# Approximate values from a learned model for real and hypothetical materials

* Mg4BeO5 (space group P21/c): ML-DFT (r2SCAN) estimated band gap 5.8 eV
* cubic PrN(100)/rhombohedral La4Ti3O12(10-14) interface: ML-r2SCAN+rVV10 with HSE06 band edges (remark: 4f levels left out) valence offset (film less substrate) 2.6 eV
* Gd3InS2(01-12) surface (space group P-3m1): ML-r2SCAN+rVV10 work function 3.2 eV
* RhSi–AlP(001) interface: ML-DFT (r2SCAN) interface energy 1.4 J/m²
* Ba2NiIrO6 (space group Fm-3m): ML-r2SCAN+U shear modulus 72 GPa
* Ca(OH)2(H2O) in bilayer form: ML-r2SCAN+rVV10 (remark: this method failed a lab check) work of separation 0.58 J/m²
* MgZnAl4O8 (space group Fmmm): ML-hybrid DFT (HSE06) estimated band gap 5.9 eV
* PbZr0.25Ti0.75O3/Ca0.5Pb0.5Sn0.5Ti0.5O3 on BaSnO3(001): an ML model of a dielectric-dependent hybrid + spin-orbit coupling (remark: this method failed a lab check) hole barrier from the first layer into the second 0.0 eV
* lutetium digermanate (Lu2Ge2O7) (space group P21/c), (011) facet, from the bulk band edges: ML-DFT (r2SCAN) ionization energy 7.1 eV
* Tl2In6Te9Se3 (space group P-1), (101) surface, from the bulk band edges: ML-hybrid DFT (HSE06) ionization energy 5.6 eV
* BiSc0.5Al0.5O3/Ba0.5Sr0.5Sn0.5Ti0.5O3 heterojunction on a (001) SrTiO3 substrate: an ML model of a dielectric-dependent hybrid + spin-orbit coupling (remark: this method failed a lab check) electron barrier from the first layer into the second 0.8 eV
* Mg2ZrIr3 (space group P-3m1): ML-DFT (r2SCAN) estimated band gap 0.0 eV
* Ta3AsB3 (space group P4mm): ML-DFT-PBEsol estimated band gap 0.0 eV
* NaYb(CO3)F2 (space group Pnma), single Yb ↔ C site swap, charge: 0: ML-DFT (r2SCAN) energy to exchange two nearby atoms 4.3 eV
* Rb3NiO2 (space group P42/mnm): ML-hybrid DFT (HSE06) electronic permittivity 3.1
* crystalline Tc3Ta gate on a-Al2O3: ML-DFT (r2SCAN) (remark: a learned potential made the glass) unrelaxed work of separation 2.5 J/m²
* solid solution of hydrogen in nickel at a temperature of 800 K: ML-DFT (r2SCAN) free energy of segregation to grain boundaries -0.3 eV
* amorphous Fe–Mo–Co–B (59 at.% Fe, 15 at.% Mo, 13 at.% Co and 13 at.% B): ML-DFT (r2SCAN) (remark: a learned potential made the glass) density 8.1 g/cm³
* a-BaO on a WSe2 monolayer substrate: ML-r2SCAN with hybrid band edges (remark: a learned potential made the glass; this method failed a lab check) electron barrier 2.1 eV
* C11K18Si2O3S2 (space group P-1): ML-r2SCAN+rVV10 electron effective mass 1.4 electron masses
* orthorhombic Ni3B(001) with a tetragonal Ti5Si4(101) overlayer: ML-r2SCAN+rVV10 (remark: this method failed a lab check) work of separation 4.7 J/m²
* Y2In on Si(001): ML-DFT (r2SCAN) interface energy -0.4 J/m²
* AcCdSbO (space group P4/nmm): ML-hybrid DFT (HSE06) estimated band gap 1.1 eV
* R-3c Al2O3(01-12) on Pm-3m BaSnO3(110): ML-r2SCAN+rVV10 (remark: this method failed a lab check) work of separation 1.7 J/m²